| formula | theory | remark | hole barrier from the first layer into the second [eV] |
|---|---|---|---|
| junction between In0.125Al0.1875Ga0.6875As and Al0.3125Ga0.6875As0.625P0.375, pseudomorphic on GaAs(110) | ML-HSE06 with spin–orbit coupling | this method failed a lab check | 0.27 |